Read every value below as a machine-learned estimate of what the stated method would give, not as a calculation or measurement. Some random noise has been added.

According to ML-predicted r²SCAN, the segregation energy (best interface site versus semiconductor bulk, negative values favour pile-up) for nitrogen substituting for Si at the interface of SiGe(001) with an overlayer of GdSi (remark: an idealized interface) equals -6.1 eV.
The entry for a dopant-vacancy complex of composition Be2NV in diamond-cubic Ge (#227) (remark: all defects neutral) records the ML-predicted HSE06 total binding energy as 2.6 eV.
Within ML-predicted r²SCAN, the work of separation after relaxation for the RuAl(110)-on-ruthenium diboride-structured RuB2(210) interface carrying 0.17 ML of boron (remark: not checked against measurements) comes to about 3.35 J/m2.
Estimated relaxed work of separation (impurity left on the energetically preferred surface) for an interface holding a sheet density of 3.2e14 hydrogen atoms per cm² between Cu(111) and Co2Si-structured Ni2Si(210) (remark: this method has passed no lab check, and failed one on pairs that react) (ML-predicted r2SCAN+rVV10): 3.1 J/m2.
Using ML-predicted r2SCAN+rVV10, we find that the work of separation after relaxation for Al(111) on Ti-terminated aluminium diboride-structured TiB2(0001) with 14.4 sulfur atoms per square nanometre where the two meet (remark: this method has passed no lab check, and failed one on pairs that react) is 2.21 J/m2.
Within the ML-predicted HSE06 approximation, the binding energy of the complex (energy released on pairing) for neutral pair from neutral constituents for Si on O's site next to interstitial O in Cu2O (Pn-3m) takes the value 1.2 eV.
The ML-predicted HSE06 data give the binding energy E_b (neutral pair from neutral constituents, > 0 is attractive) for Al(i)-Mo(i) in alpha-GaN as 0.97 eV.
Density functional theory with ML-predicted HSE06 puts the interstitial-to-cluster binding energy for a monovacancy with one Ga substituted in its first shell in Si with a single chromium interstitial attached (remark: all defects neutral) at about 2.35 eV.
Within ML-predicted HSE06, the binding energy of the complex (positive means attraction) for neutral pair from neutral constituents for the Hf–Mo complex (Hf_Si–Mo_Si) in Si-I comes to about 2.2 eV.
The value we adopt for the ML-predicted HSE06 pair binding energy for neutral pair from neutral constituents (positive = bound) of the antimony-zirconium pair (Sb_P–Zrᵢ) in 3C-GaP is 0.13 eV.
For Na on Ge's site next to interstitial W in diamond-cubic Ge (Fd-3m), we find the ML-predicted HSE06 association energy (> 0 is attractive) for neutral defects to be about 2.4 eV.
According to ML-predicted r²SCAN, the relaxed work of separation for the Mg(0001)/rhombohedral oxyfluoride-structured YOF(0001) boundary decorated with sulfur at a dose of 1.2e15 cm^-2 (remark: not checked against measurements) equals 0.1 J/m2.
Method: ML-predicted HSE06; property: association energy for neutral defects (> 0 is attractive); structure: a pair made of Hf on a lattice site and Mg on a lattice site in diamond cubic elemental silicon (Fd-3m, cubic); value: 1.67 eV.
For one ruthenium atom in an interstitial position at the buried interface of Pd2Ge-covered Si(111) (remark: an idealized interface), the ML-predicted r²SCAN interfacial dopant segregation energy is about -1.50 eV.
As for TiN(001) on TaN(10-11) (ε-TaN type) with hydrogen at an areal density of 7.2 nm^-2 trapped beneath the film (remark: this method has passed no lab check, and failed one on pairs that react), the relaxed work of separation (impurity left on the energetically preferred surface) with ML-predicted r2SCAN+rVV10 comes out at about 1.42 J/m2.
In this work, the relaxed adhesion energy (work per area to split the interface, minimized over which surface keeps the impurity) for Pb(001)/MnP-structured NiSi(011) with hydrogen at 4.0 atoms per nm² between film and substrate (remark: not checked against measurements) at the ML-predicted r²SCAN level is 0.7 J/m2.
The ML-predicted r²SCAN relaxed work of adhesion for the AgMg(110)/CuAl2-structured W2B(101) interface with 2.5 atoms/nm² of nitrogen (remark: not checked against measurements) is 2.3 J/m2.
The short answer is that the ML-predicted HSE06 binding energy (positive if they attract) (between neutral defects) for the Sb_Ge-C_i associate in zinc blende SiGe (alloy in an ordered configuration) is 0.83 eV.
